{"compound": "β-AlGaO3–β-Al0.75Ga1.25O3 heterointerface grown on β-Al0.25Ga1.75O3(010)", "method": "an ML model of a dielectric-dependent hybrid + spin-orbit coupling", "remark": "this method failed a lab check", "valence band offset (first layer relative to the second layer) [eV]": -0.03}
{"compound": "HfNi15Al4", "space_group": "P4/nmm", "method": "ML-r2SCAN", "incompressibility [GPa]": 203}
{"compound": "rhombohedral ScCsSeS", "space_group": "R3m, #160", "system": "Al_Sc", "method": "ML-r²SCAN+rVV10 with HSE06 band edges", "remark": "further charges may be stable", "(+/0) level relative to the valence band maximum [eV]": 0.09}
{"compound": "rhombohedral SnC2O6", "space_group": "R-3, #148", "system": "Sn_i", "method": "ML-r²SCAN with HSE06 band edges", "remark": "further charges may be stable", "(+/0) level relative to the valence band maximum [eV]": 3.76}
{"compound": "tetragonal Sr2RbKSb2", "space_group": "P4mm, #99", "method": "ML-r²SCAN+rVV10", "average electron effective mass [m0]": 0.29}
{"compound": "monoclinic Zn2RuY", "space_group": "P21/c, #14", "method": "ML-r2SCAN", "ωp [eV]": 2.70}
{"compound": "Sr3TaAs3O", "space_group": "Pnma", "method": "ML-r²SCAN+rVV10", "average electron effective mass [m0]": 0.84}
{"compound": "monoclinic Y2SO10Te2", "space_group": "C2/c, #15", "method": "ML-r2SCAN", "optical dielectric constant": 3.49}